Machine-learning estimates, not calculations

BaSnO3(100) with a TiAlN2(001) [rock salt (100)] overlayer / surrogate r2SCAN+rVV10 (remark: this method failed a lab check: work of separation) / work of separation 3.85 J/m²
Bi(0001) deposited on HfC(001) (rock salt structure) / surrogate r2SCAN+rVV10 (remark: this method has passed no lab check, and failed one on pairs that react) / work of separation 0.75 J/m²